Q: What does ML-DFT (r2SCAN) give for rhombohedral Li1 O6 Pb3 Ru1 (R3̄c) (300 K)?
A: The median free path of the heat carriers is 16.8 nm.

Q: What does ML-r²SCAN+U give for triclinic Er1 Na1 O6 Sb1 (P1) (300 K)?
A: The median free path of the heat carriers is 25.7 nm.

Task: estimate the ML-r²SCAN+rVV10 result for monoclinic Cs1 O1 Pa1 Te2 (P2₁/m) (300 K).
Answer: median free path of the heat carriers 10.2 nm

Task: estimate the ML-DFT (r2SCAN) result for monoclinic B6 Cd1 Mg2 O12 (P2/c) (300 K).
Answer: median free path of the heat carriers 34.6 nm

Task: estimate the ML-r²SCAN+U result for orthorhombic Co1 Cu1 Mg14 O16 (Pmmm) (300 K).
Answer: median free path of the heat carriers 152 nm

Q: What does ML-DFT (r2SCAN) give for rhombohedral Mg2 O6 Rh1 Ru1 (R3) (300 K)?
A: The median free path of the heat carriers is 63 nm.

Q: What does ML-DFT (r2SCAN) give for tetragonal Bi2 Ni4 Sr2 Zr3 (I4̄2m) (300 K)?
A: The median free path of the heat carriers is 41 nm.

Task: estimate the ML-DFT (r2SCAN) result for orthorhombic Ga4 Ge1 S4 (P2₁2₁2) (300 K).
Answer: median free path of the heat carriers 188 nm